| formula | space group | case | theory | remark | E(+/0) - E_VBM [eV] |
|---|---|---|---|---|---|
| monoclinic strontium copper oxide (Sr₄Cu₂O₇) | P2₁/c, #14 | Hf dopant on an O site (Hf_O) | ML-HSE06 hybrid DFT | further charges may be stable | 1.7 |
| orthorhombic zinc vanadium nitride (Zn₂VN₃) | Cmc2₁, #36 | vanadium on the Zn site | ML-DD-RSH-CAM | further charges may be stable | 2.1 |